Values estimated by a neural network (not calculations)

## amorphous Al62Fe21Zr17 oxide
ML-r2SCAN+rVV10 results
remark: a learned potential made the glass
formation energy relative to the pure elements: -3.11 eV atom⁻¹

## melt-quenched amorphous Ge₃₄Te₃₁Se₃₅
ML-r2SCAN+rVV10 results
remark: a learned potential made the glass
formation energy relative to the pure elements: -0.07 eV atom⁻¹

## amorphous Si63Y21H16 at 2.178 g/cm³
ML-r2SCAN+rVV10 results
remark: a learned potential made the glass
formation energy relative to the pure elements: -0.23 eV atom⁻¹

## melt-quenched amorphous 81SiO₂·10.1P₂O₅·8.9Li₂O
ML-r2SCAN+rVV10 results
remark: a learned potential made the glass
formation energy relative to the pure elements: -2.80 eV atom⁻¹